Values estimated by a neural network (not calculations):

Compound & Space group & Theory & low-frequency dielectric constant \\
\hline
K$_{2}$Cd$_{3}$Ge$_{2}$S$_{8}$ & C2, No. 5 & ML-r²SCAN and r²SCAN+rVV10 & 8.9 \\